Estimated by a model fitted to DFT

Within ML-DFT (r2SCAN), Br hopping between interstitial positions in CdTe (q = +3) is found to have a migration barrier of 0.91 eV. Si hopping between interstitial positions in WSe₂ (No. 194) (bulk 2H, q = 0) was studied in ML-predicted DFT (r2SCAN), where its migration barrier equals 0.99 eV. The Ni–Ag complex (Niᵢ–Ag_Ge) in alpha-quartz GeO₂ (No. 152) was studied in ML-hybrid DFT (HSE06), where its binding energy (positive if they attract) (Ag_Ge(-1) + Ni_i(+1) → Ag_Ge–Ni_i(0)) equals 3.26 eV. Interstitial Be next to interstitial N in monoclinic HfO2 (P21/c) was studied in estimated hybrid DFT (HSE06), where its binding energy (positive if they attract) (Be_i(+2) + N_i(+3) → Be_i–N_i(+5)) equals -0.83 eV. Within estimated hybrid DFT (HSE06), the Y–As complex (YZr–AsZr) in monoclinic ZrO₂ is found to have a binding energy (positive if they attract) (As_Zr(-1) + Y_Zr(-1) → As_Zr–Y_Zr(-2)) of 0.01 eV. Within ML-estimated hybrid DFT (HSE06), B on Si's site next to Re on Zr's site in ZrSiO4 (I41/amd) (remark: shallow levels aren't counted) is found to have a transition level above valence band (+2/+1) of 2.4 eV. Within estimated hybrid DFT (HSE06), the Sb–Ca complex (SbAl–CaAl) in alpha-Al₂O₃ (No. 167) is found to have a binding energy (positive if they attract) (Ca_Al(-1) + Sb_Al(-2) → Ca_Al–Sb_Al(-3)) of -0.38 eV. The Zr–F complex (ZrGa–FO) in monoclinic Ga₂O₃ was studied in ML-hybrid DFT (HSE06), where its binding energy (positive if they attract) (F_O(+1) + Zr_Ga(+1) → F_O–Zr_Ga(+2)) equals -0.62 eV. The Cu–Pt complex (Cuᵢ–Pt_Si) in Si was studied in estimated hybrid DFT (HSE06), where its binding energy (positive if they attract) (Pt_Si(-1) + Cu_i(+1) → Pt_Si–Cu_i(0)) equals 0.85 eV. Within ML-predicted hybrid DFT (HSE06), the Ti–Fe complex (TiMo–FeMo) in molybdenite (MoS₂) (No. 194) is found to have a binding energy (positive if they attract) (Fe_Mo(0) + Ti_Mo(0) → Fe_Mo–Ti_Mo(0)) of -0.02 eV. The Ta–Cu complex (TaZr–CuHf) in ordered Hf₀.₅Zr₀.₅O₂ (No. 7) (an ordered alloy) was studied in surrogate hybrid DFT (HSE06) (remark: shallow levels aren't counted), where its transition level below conduction band (-3/-4) equals 0.14 eV. Within estimated DFT (r2SCAN), the Ta–vacancy pair moving on the Zn sublattice in ZnTe (q = -1) is found to have a migration barrier of 1.5 eV. As hopping between interstitial positions in SiC (No. 186) (4H, q = +1) was studied in ML-predicted hybrid DFT (HSE06), where its migration barrier equals 2.47 eV. Within surrogate hybrid DFT (HSE06), the N–C complex (Nᵢ–Cᵢ) in tetragonal SrTiO₃ (No. 140) (remark: shallow levels aren't counted) is found to have a transition level above valence band (+5/+3) of 1.69 eV. Within estimated DFT (r2SCAN), Sn migration by the interstitial mechanism in YOF (R-3m) (rhombohedral, charge 0) is found to have a migration barrier of 1.63 eV. The Cl–Y complex (Clᵢ–Y_Sc) in cubic Sc₂O₃ was studied in ML-hybrid DFT (HSE06), where its binding energy (positive if they attract) (Y_Sc(0) + Cl_i(0) → Y_Sc–Cl_i(0)) equals 0.33 eV. Within estimated hybrid DFT (HSE06), the Mg–Lu complex (MgAl–LuAl) in AlAs (remark: shallow levels aren't counted) is found to have a transition level above valence band (0/-1) of 0.06 eV. Within ML-hybrid DFT (HSE06), the C–Ba complex (CN–BaAl) in AlN is found to have a binding energy (positive if they attract) (between neutral defects) of 1.48 eV. I migration by the interstitial mechanism in In2O3 (Ia-3) (bixbyite, charge -1) was studied in estimated hybrid DFT (HSE06), where its migration barrier equals 1.63 eV. Within estimated hybrid DFT (HSE06), Ni hopping between interstitial positions in InP (q = +1) is found to have a migration barrier of 0.6 eV. Within surrogate hybrid DFT (HSE06), the H–Sc complex (Hᵢ–Sc_Ga) in GaP is found to have a binding energy (positive if they attract) (Sc_Ga(0) + H_i(+1) → Sc_Ga–H_i(+1)) of 0.35 eV. The Sb–Li complex (SbC–LiC) in diamond (C) was studied in ML-predicted hybrid DFT (HSE06), where its binding energy (positive if they attract) (Li_C(-1) + Sb_C(+1) → Li_C–Sb_C(0)) equals 5.7 eV. The Te–Si complex (TeAs–SiGa) in GaAs was studied in ML-estimated hybrid DFT (HSE06), where its binding energy (positive if they attract) (Si_Ga(+1) + Te_As(+1) → Si_Ga–Te_As(+2)) equals -0.51 eV. Within ML-DFT (r2SCAN), B migration by the interstitial mechanism in GaN (P63mc) (wurtzite, charge -1) is found to have a migration barrier of 1.68 eV. The Si–Na complex (SiS–NaZn) in zinc-blende ZnS was studied in ML-predicted hybrid DFT (HSE06) (remark: shallow levels aren't counted), where its transition level below conduction band (0/-1) equals 2.26 eV. Within ML-estimated hybrid DFT (HSE06), Ge on Si's site next to In on Si's site in beta-Si3N4 (P63/m) (remark: shallow levels aren't counted) is found to have a transition level above valence band (-1/-3) of 5.06 eV. The Fe–Cr complex (Feᵢ–Crᵢ) in wurtzite BeO (No. 186) was studied in ML-estimated hybrid DFT (HSE06) (remark: shallow levels aren't counted), where its transition level below conduction band (-2/-4) equals 0.21 eV. Within ML-hybrid DFT (HSE06), the Ta–C complex (TaB–CB) in c-BN is found to have a binding energy (positive if they attract) (C_B(-1) + Ta_B(0) → C_B–Ta_B(-1)) of 2.13 eV. Within ML-DFT (r2SCAN), the Ta–vacancy pair moving on the Au sublattice in Au is found to have a migration barrier of 1.05 eV. Interstitial C next to interstitial F in alpha-quartz SiO2 (P3221) was studied in surrogate hybrid DFT (HSE06), where its binding energy (positive if they attract) (between neutral defects) equals 3.85 eV. The C–Mn complex (Cᵢ–Mn_Zn) in ZnO was studied in estimated hybrid DFT (HSE06), where its binding energy (positive if they attract) (Fermi level at the valence band's top) equals -0.7 eV. Within surrogate hybrid DFT (HSE06), the P–F complex (PGa–FO) in InGaZnO₄ (No. 10) (an ordered alloy) is found to have a binding energy (positive if they attract) (F_O(+1) + P_Ga(+2) → F_O–P_Ga(+3)) of -0.72 eV.